Surrogate-model predictions

Crystal, Theory, Remark, Result
P4/nmm PbBrF(001) on Pm-3m RbMnF3(100), ML-predicted r²SCAN+rVV10, -, interface separation energy 0.41 J m-2
orthorhombic BiTi8O7 (010) covered by β-Mo2N (001), ML-predicted r²SCAN+rVV10, -, interface separation energy 2.92 J m-2
orthorhombic Cu3Ge (001) covered by orthorhombic CoB (001), ML-predicted r²SCAN+rVV10, -, interface separation energy 3.35 J m-2
MoN (10−11) covered by Cr (110), ML-predicted r²SCAN+rVV10, "this method has passed no lab check, and failed one on pairs that react", work of interfacial separation per unit area 4.02 J m-2
Fm-3m NaF(100) on P21212 As2SO6(001), ML-predicted r²SCAN+rVV10, -, interface separation energy 0.25 J m-2
cubic PrB6 (111) covered by cubic RhSi (111), ML-predicted r²SCAN+rVV10, -, interface separation energy 2.61 J m-2
Cmcm BaPd(010) on P63/mmc La(0001), ML-predicted r²SCAN+rVV10, -, interface separation energy 1.03 J m-2
NaTaO3 (010) covered by Ba (110), ML-predicted r²SCAN+rVV10, this method failed a lab check: a work of adhesion's change between two substrates, work of interfacial separation per unit area 0.99 J m-2
Pnma SrTa2O6(100) on P4/nmm CaHBr(001), ML-predicted r²SCAN+rVV10, -, interface separation energy 0.34 J m-2
orthorhombic Sr2Si (100) covered by tetragonal Zr2Ni (110), ML-predicted r²SCAN+rVV10, this method failed a lab check: work of separation, interface separation energy 1.84 J m-2
cubic SrTiO3 (100) covered by L12 CuAu3 (110), ML-predicted r²SCAN+rVV10, this method failed a lab check: work of separation, interface separation energy 1.24 J m-2
trigonal MgBr2 (0001) covered by cubic ScB12 (111), ML-predicted r²SCAN+rVV10, this method failed a lab check: work of separation, interface separation energy 0.28 J m-2
rhombohedral Zr3O (0001) covered by C15 YNi2 (111), ML-predicted r²SCAN+rVV10, -, interface separation energy 3.18 J m-2
cubic TbHg (111) covered by trigonal TiSe2 (0001), ML-predicted r²SCAN+rVV10, -, interface separation energy 1.92 J m-2
trigonal La2O2S (0001) covered by monoclinic CaGa4O7 (100), ML-predicted r²SCAN+rVV10, -, interface separation energy 1.73 J m-2
Pm-3m ZrIr3(100) on Fd-3m SrPd2(100), ML-predicted r²SCAN+rVV10, -, interface separation energy 3.53 J m-2